Surrogate-model predictions

the Nb<sub>5</sub>Se<sub>4</sub>(100) [I4/m]/YNi<sub>2</sub>(110) [Fd-3m] interface was studied in ML-r2SCAN+rVV10, where its work of separation equals 1.79 J/m².

the VB<sub>2</sub>(10-11) [P6/mmm]/TbMg(100) [Pm-3m] interface was studied in ML-r2SCAN+rVV10, where its work of separation equals 3.16 J/m².

Within ML-r2SCAN+rVV10, the TiC(100) [Fm-3m]/ScSb(100) [Fm-3m] interface is found to have a work of separation of 1.5 J/m².

Pm-3m ZrIr3(110) on P-3m1 Ti2O(0001) was studied in ML-r2SCAN+rVV10, where its work of separation equals 6.24 J/m².

a Ga(010)/ZrO2-ended BaZrO<sub>3</sub>(001) stack was studied in ML-r2SCAN+rVV10 (remark: this method failed a lab check: a work of adhesion's change between two substrates), where its work of separation equals 0.8 J/m².

NiAl(110) on CaMoO4(112) (scheelite structure) was studied in ML-r2SCAN+rVV10 (remark: this method failed a lab check: a work of adhesion's change between two substrates), where its work of separation equals 0.65 J/m².

the AuSn(0001) [P6<sub>3</sub>/mmc]/MoN(10-11) [P6<sub>3</sub>mc] interface was studied in ML-r2SCAN+rVV10, where its work of separation equals 2.08 J/m².

P63/mmc Zr(0001) on R3c BiFeO3(11-20) was studied in ML-r2SCAN+rVV10 (remark: this method failed a lab check: work of separation), where its work of separation equals 4.58 J/m².

Within ML-r2SCAN+rVV10, Pm-3m SrHg(111) on I4/mcm TiSb2(110) is found to have a work of separation of 1.72 J/m².

the Mo<sub>5</sub>Si<sub>3</sub>(100) [I4/mcm]/HfGeO<sub>4</sub>(001) [I4<sub>1</sub>/a] interface was studied in ML-r2SCAN+rVV10 (remark: this method failed a lab check: work of separation), where its work of separation equals 1.58 J/m².

Within ML-r2SCAN+rVV10, the HoRh(111) [Pm-3m]/Ag<sub>2</sub>BaGeS<sub>4</sub>(110) [I-42m] interface (remark: this method failed a lab check: work of separation) is found to have a work of separation of 2.39 J/m².

Within ML-r2SCAN+rVV10, I4/mmm TaNi2(112) on I41/amd TbVO4(110) (remark: this method failed a lab check: work of separation) is found to have a work of separation of 2.05 J/m².

the Sb(0001) [R-3m]/MoSi<sub>2</sub>(110) [I4/mmm] interface was studied in ML-r2SCAN+rVV10, where its work of separation equals 1.64 J/m².

the CuInS<sub>2</sub>(110) [I-42d]/BaTiO<sub>3</sub>(110) [P4mm] interface was studied in ML-r2SCAN+rVV10, where its work of separation equals 1.18 J/m².

Within ML-r2SCAN+rVV10, the BaZnOS(010) [Cmcm]/CuAlO<sub>2</sub>(01-12) [R-3m] interface is found to have a work of separation of 0.98 J/m².

Within ML-r2SCAN+rVV10, the Fe(111) [Im-3m]/Ir<sub>2</sub>P(111) [Fm-3m] interface is found to have a work of separation of 5.03 J/m².

the Pt<sub>2</sub>B(10-10) [P6<sub>3</sub>/mmc]/TaN(11-20) [P-6m2] interface was studied in ML-r2SCAN+rVV10, where its work of separation equals 4.35 J/m².

a Co(0001)/TiO2-ended BaTiO<sub>3</sub>(001) stack was studied in ML-r2SCAN+rVV10 (remark: this method failed a lab check: a work of adhesion's change between two substrates), where its work of separation equals 1.76 J/m².

Within ML-r2SCAN+rVV10, the Y<sub>2</sub>C(10-14) [R-3m]/Cs<sub>2</sub>S<sub>3</sub>(110) [Cmc2<sub>1</sub>] interface (remark: this method failed a lab check: work of separation) is found to have a work of separation of 1.51 J/m².

an Ir(001)/diamond-structured C(110) stack was studied in ML-r2SCAN+rVV10 (remark: this method failed its lab check), where its work of separation equals 4.91 J/m².

the Bi<sub>3</sub>Se<sub>4</sub>(0001) [R-3m]/CrBr<sub>3</sub>(0001) [R-3] interface was studied in ML-r2SCAN+rVV10 (remark: this method failed a lab check: work of separation), where its work of separation equals 0.23 J/m².

Fm-3m Pd(100) on I-42d MgSiAs2(001) was studied in ML-r2SCAN+rVV10 (remark: this method failed a lab check: work of separation), where its work of separation equals 3.38 J/m².

P63/mmc Ta2GaC(0001) on Pm-3m TiTc(110) was studied in ML-r2SCAN+rVV10, where its work of separation equals 5.63 J/m².

Within ML-r2SCAN+rVV10, P63/mmc Zr(0001) on Pnma YScO3(110) (remark: this method failed a lab check: work of separation) is found to have a work of separation of 2.22 J/m².

the HfO<sub>2</sub>(001) [P4<sub>2</sub>/nmc]/NaN<sub>3</sub>(01-12) [R-3m] interface was studied in ML-r2SCAN+rVV10, where its work of separation equals 0.71 J/m².

the SrSn(111) [Cmcm]/Ti<sub>2</sub>GaC(0001) [P6<sub>3</sub>/mmc] interface was studied in ML-r2SCAN+rVV10, where its work of separation equals 2.36 J/m².

the LaGa<sub>2</sub>(10-11) [P6/mmm]/InGaO<sub>3</sub>(0001) [P6<sub>3</sub>/mmc] interface was studied in ML-r2SCAN+rVV10 (remark: this method failed a lab check: work of separation), where its work of separation equals 2.43 J/m².

Within ML-r2SCAN+rVV10, the LaPt<sub>2</sub>(111) [Fd-3m]/SiC<sub>2</sub>N<sub>4</sub>(111) [Pn-3m] interface (remark: this method failed a lab check: work of separation) is found to have a work of separation of 1.84 J/m².

Within ML-r2SCAN+rVV10, the CuAl<sub>2</sub>(211) [I4/mcm]/Mo(110) [Im-3m] interface is found to have a work of separation of 3.99 J/m².

Im-3 IrP3(100) on Fm-3m CaSe(100) was studied in ML-r2SCAN+rVV10, where its work of separation equals 0.5 J/m².

the Bi<sub>2</sub>GeTe<sub>4</sub>(0001) [R-3m]/ZnTe(111)B [F-43m] interface was studied in ML-r2SCAN+rVV10, where its work of separation equals 0.32 J/m².

the CaMg<sub>2</sub>As<sub>2</sub>(10-11) [P-3m1]/CuInS<sub>2</sub>(101) [I-42d] interface was studied in ML-r2SCAN+rVV10, where its work of separation equals 0.68 J/m².